orthorhombic niobium cobalt boride (NbCo$_2$B$_3$) (#62), (110) surface / ML-r2SCAN meta-GGA / surface formation energy 2.96 J m⁻²
R-3m lithium cobalt oxide (10-14) on top of C2/c Y2MoO6(100) / ML-r2SCAN+rVV10 (remark: this method failed a lab check) / interfacial work of separation 1.12 J m⁻²
rhombohedral Bi$_2$Te$_2$S (#166), vacancy-mediated Bi self-diffusion, ion charge: 3, path: the easiest / ML-HSE06 on a learned potential's paths / migration barrier 1.34 eV
GaAs/In0.1875Ga0.8125As0.9375P0.0625 on GaAs(001) / ML-HSE06 + SOC (remark: this method failed a lab check) / conduction band offset E$_c$(second layer) − E$_c$(first layer) -0.16 eV
Hf-Si glass (29 at.% Si, balance Hf) / ML-r2SCAN+rVV10 (remark: a learned potential made the glass) / formation energy E$_f$ -0.41 eV atom⁻¹
orthorhombic SrHfO$_3$(010) deposited on tetragonal Cu$_2$CdSnS$_4$(001) / ML-r2SCAN+rVV10 with HSE06 band edges / valence band offset E$_v$(film) − E$_v$(substrate) -1.44 eV
ZnSe0.6875Te0.3125/AlAs on InP(001) / ML-HSE06 + SOC (remark: this method failed a lab check) / valence band offset E$_v$(first layer) − E$_v$(second layer) -0.09 eV
triclinic Nb$_3$CrSbAs$_3$S$_{16}$ (#2), at 300 K / ML-r2SCAN+rVV10 / lattice contribution to thermal conductivity in the isotopically pure limit 1.82 W/(m K)
Ti5VCr4 (P4/mmm) / ML-r2SCAN meta-GGA / predicted energy band gap 0.00 eV
KZn2Br5 (P21/m), (001) surface plane / ML-r2SCAN meta-GGA / ionization potential (IP) 6.83 eV
GaSb/AlSb$_{0.625}$As$_{0.375}$ heterojunction grown on InP(001) / ML-HSE06 + SOC (remark: this method failed a lab check) / conduction band offset E$_c$(second layer) − E$_c$(first layer) -0.04 eV
monoclinic TiHg$_4$Cu$_4$Sn$_3$O$_{16}$ (#3) / ML-r2SCAN meta-GGA / ΔE$_f$ -1.23 eV atom⁻¹
La3SbO7 (Cmcm) / ML-r2SCAN meta-GGA / shear elastic modulus 72 GPa
NaLaS2 (R-3m) / ML-r2SCAN+rVV10 / ΔE$_f$ -2.14 eV atom⁻¹
monoclinic sodium magnesium gallium telluride (NaMg$_2$GaTe$_4$) (#12) / ML-r2SCAN+rVV10 (remark: without LO-TO splitting) / highest-frequency Γ mode without LO–TO splitting 286 cm-1
Sr(111)/NbB(111) (CrB type) interface / ML-r2SCAN+rVV10 (remark: this method failed a lab check) / interfacial work of separation 1.95 J m⁻²
Bi10Te10I5Cl3F2 (P3m1) / ML-r2SCAN+rVV10 / average electron effective mass 0.32 m_e
amorphous Cr91Hf9 oxide / ML-r2SCAN+rVV10 (remark: a learned potential made the glass) / formation energy E$_f$ -2.17 eV atom⁻¹
cubic cesium lead chloride (Cs$_3$Pb$_4$Cl$_{12}$) (#204) / ML-r2SCAN+rVV10 / plasma frequency 1.76 eV
monoclinic ZnSiO$_3$(110) deposited on rhombohedral BaSiF$_6$(10-10) / ML-r2SCAN+rVV10 with HSE06 band edges / valence band offset E$_v$(film) − E$_v$(substrate) 2.07 eV
triclinic Mg$_6$SiGe$_5$Te$_2$Se$_8$ (#2) / ML-r2SCAN+rVV10 / incompressibility 49.1 GPa
Hg$_{0.375}$Mg$_{0.625}$Se$_{0.0625}$Te$_{0.9375}$/Zn$_{0.1875}$Mg$_{0.8125}$Se$_{0.25}$Te$_{0.75}$ heterojunction grown on CdTe(001) / ML-HSE06 + SOC (remark: this method failed a lab check) / valence band offset E$_v$(first layer) − E$_v$(second layer) 0.31 eV
orthorhombic YAlO$_3$(001) deposited on TiO$_2$(110) [P4$_2$/mnm] / ML-r2SCAN+rVV10 with HSE06 band edges / valence band offset E$_v$(film) − E$_v$(substrate) -0.65 eV
Sr2MgZrS5 (Cmc21) / ML-r2SCAN meta-GGA / electronic dielectric constant 5.67